Machine-learning estimates for materials that may not exist (not calculations)

With ML-hybrid DFT (HSE06), we obtain for CsLaCuAuS$_2$ (space group Cmcm) an electronic permittivity of 5.90.
With ML-hybrid DFT (HSE06), we obtain for FrBiO2 (space group C2/c, #15) an electronic permittivity of 3.61.
Calculations on Ta5Ga2Se2 (space group I4/mmm) with ML-DFT (PBEsol) yield a formation energy of -0.40 eV per atom.
With ML-DFT (r2SCAN), we obtain for the (130) surface plane of Rb$_4$PuF$_{10}$ (space group P4/m) (from the bulk band edges) an ionization energy of 6.83 eV.
With ML-DFT (r2SCAN), we obtain for the (110) surface plane of Ta$_2$Nb$_5$ (space group C2/m) a work function of 3.86 eV.
With ML-DFT (PBEsol), we obtain for Sc$_3$Pb$_2$B$_4$ (space group P$\bar{6}$m2) a formation energy of -0.66 eV per atom.
Calculations on a-Ge$_{23}$As$_{13}$S$_{46}$Se$_{18}$ with ML-r²SCAN+D3 (remark: a learned potential made the glass) yield a formation energy of -0.18 eV/atom.
With ML-r²SCAN+rVV10, we obtain for NdV2O6F (space group Imma) (remark: 4f levels left out) an estimated band gap of 2.85 eV.
With ML-DFT (r2SCAN), we obtain for amorphous Ti4Se92S4 (remark: a learned potential made the glass) a static dielectric constant of 8.4.
Calculations on La2Ga3Si (space group Fmmm) with ML-DFT (r2SCAN) yield a bulk modulus of 79 GPa.
Calculations on Sc$_3$NiB$_7$ (space group Cmcm) with ML-DFT (r2SCAN) yield an estimated band gap of 0.00 eV.
With an ML model of a dielectric-dependent hybrid+SOC, we obtain for the interface of LaScO$_3$ with K$_{0.5}$Na$_{0.5}$Ta$_{0.25}$Nb$_{0.75}$O$_3$, pseudomorphic on BiScO$_3$(001) (remark: this method failed a lab check) an electron barrier from the first layer into the second of -3.01 eV.